In(101) on MgSiN2(100) (β-NaFeO2 structure) | ML-r²SCAN+rVV10 with HSE06 band edges | electron barrier 3.08 eV
antimony (0001) bonded to Hf-ended strontium hafnate (010) | ML-r²SCAN+rVV10 with HSE06 band edges | electron barrier 3.36 eV
lanthanum (001) bonded to calcium oxide (001) | ML-r²SCAN+rVV10 with HSE06 band edges | electron barrier 1.12 eV
Ni(111) on Mg2SiO4(100) (olivine structure) | ML-r²SCAN+rVV10 with HSE06 band edges | electron barrier 3.57 eV